Values estimated by a neural network for known or invented materials.

melt-quenched amorphous Ta$_{0.82}$Ge$_{0.12}$Ti$_{0.06}$O$_{2.41}$; ML-r2SCAN+rVV10 (remark: a learned potential made the glass); formation energy -2.90 eV/atom
La$_3$Ag$_2$Ga$_3$ [#63]; ML-r2SCAN meta-GGA; estimated band gap 0.00 eV
Sr$_4$Sb$_2$Te$_3$As$_3$ [#173]; ML-r2SCAN+rVV10; shear modulus 17.4 GPa
leiteite ZnAs$_2$O$_4$, F substituting for O (F$_{O}$); ML-r2SCAN+rVV10 with HSE06 band edges (remark: further charges may be stable); transition level above valence band (+1/0) 3.16 eV
SrZnTi2O6 [C2/c], (110) surface, from the bulk band edges; ML-r2SCAN meta-GGA; ionization potential 6.71 eV
ErAlPd$_8$ [#87]; ML-r2SCAN meta-GGA (remark: 4f levels left out); estimated band gap 0.00 eV
K$_3$Ca$_2$Au$_3$Se$_5$ (001) surface [#63], from the bulk band edges; ML-r2SCAN+rVV10; ionization potential 4.42 eV
LiZrVAg$_2$SO$_5$ [#2]; ML-HSE06 hybrid DFT; estimated band gap 2.03 eV
AgAsO2 [I-42d]; ML-r2SCAN meta-GGA; energy of formation -0.80 eV per atom
GeO [Ibam], (100) surface; ML-r2SCAN meta-GGA; ionization potential 5.15 eV
Ca$_2$Pt$_4$ZnBi$_3$ [#115]; ML-r2SCAN meta-GGA; energy of formation -0.57 eV per atom
Al2ZrO5 [Pnnm], interstitial Zr; ML-HSE06 hybrid DFT (remark: further charges may be stable); transition level above valence band (0/-1) 5.26 eV
Mg$_2$Ge (111)/Ge (111) heterojunction; ML-r2SCAN+rVV10 with HSE06 band edges; valence offset (film less substrate) -0.32 eV
SrV$_2$O$_6$ [#12], native vanadium interstitial; ML-HSE06 hybrid DFT (remark: further charges may be stable); transition level above valence band (0/-1) 3.50 eV
amorphous Al42Mg27Si17Hf14 oxide; ML-r2SCAN+rVV10 (remark: a learned potential made the glass); formation energy -3.20 eV/atom
cubic CdSe (110)/AlInP$_2$ (100) [zincblende (110)] stack; ML-r2SCAN+rVV10 (remark: this method failed a lab check); work of separation 1.22 J/m²
melt-quenched amorphous Ge$_{0.14}$As$_{0.31}$Sb$_{0.05}$Se$_{0.5}$; ML-r2SCAN+D3 (remark: a learned potential made the glass); formation energy -0.06 eV/atom
Ba$_4$ScTe$_7$ (100) surface [#12]; ML-r2SCAN+rVV10; work function 4.28 eV
AgMo6Se8 [R-3]; ML-r2SCAN meta-GGA; plasma frequency 1.45 eV
Ga4TiO8 [C2/m], Al on Ti's site; ML-HSE06 hybrid DFT (remark: further charges may be stable); transition level above valence band (0/-1) 0.96 eV
Rh$_6$CuZn$_2$ (0001) surface [#166]; ML-r2SCAN meta-GGA; work function 4.84 eV
RbBa$_2$P [#166]; ML-r2SCAN meta-GGA; estimated band gap 0.00 eV
Y2Hf2NbSbO12 [C2/c]; ML-r2SCAN meta-GGA; energy of formation -3.27 eV per atom
melt-quenched amorphous silicon lanthanum oxynitride (La/(Si+La) = 0.04, N/(N+O) = 0.24); ML-r2SCAN meta-GGA (remark: a learned potential made the glass); formation energy -2.41 eV/atom
Nb$_7$V$_2$ReNiAg [#123]; ML-r2SCAN meta-GGA; energy of formation -0.03 eV per atom
C$_7$H$_{15}$F$_6$N$_2$O$_2$P [#4]; ML-r2SCAN+rVV10; energy of formation -0.88 eV per atom
film of Ru (0001) on bismite-structured Bi$_2$O$_3$ (010); ML-r2SCAN+rVV10 with HSE06 band edges; electron barrier 1.17 eV
LiMn$_{10}$Cu$_2$Te$_{16}$Au [#146]; ML-r2SCAN meta-GGA; bulk modulus 43.4 GPa
Zr$_3$PdPt$_2$ZnDy$_2$ [#25]; ML-r2SCAN meta-GGA; shear modulus 35.2 GPa
Sn$_4$Bi$_3$Te$_2$Pb$_9$ [#194]; ML-r2SCAN meta-GGA; estimated band gap 0.00 eV
film of Al$_3$Sc (111) on Hf-ended orthorhombic perovskite-structured SrHfO$_3$ (010); ML-r2SCAN+rVV10 (remark: this method failed a lab check); work of separation 1.25 J/m²
C$_{10}$H$_{12}$S$_4$ [#14]; ML-HSE06 hybrid DFT; estimated band gap 3.54 eV